Machine-learning estimates for known or invented materials

Formula	Functional	Remark	Work of separation [J/m²]
AgMg(110) on N-ended MoN(11−20) (δ-MoN structure)	ML-r²SCAN+rVV10	this method failed a lab check	1.4
Sc-ended ScB2(11−21) (aluminium diboride type)–Ag(001) interface	ML-r²SCAN+rVV10	this method failed a lab check	1.9
TaSi2(0001) (C40 type)–Nb(110) interface	ML-r²SCAN+rVV10	this method failed a lab check	4.8
TaN(10−10) (tungsten carbide structure)–La(111) interface	ML-r²SCAN+rVV10	this method failed a lab check	2.7
CuPd(110) on Ta-ended TaN(10−12) (tungsten carbide structure)	ML-r²SCAN+rVV10	this method failed a lab check	4.2
Si3N4(0001) (α-silicon nitride structure)–Mo(110) interface	ML-r²SCAN+rVV10	this method failed a lab check	3.1
Mo-ended SrMoO3(001) (cubic perovskite type)–In(101) interface	ML-r²SCAN+rVV10	this method failed a lab check	1.1
Sn(100) on Mo2B(101) (CuAl2 structure)	ML-r²SCAN+rVV10	this method failed a lab check	2.9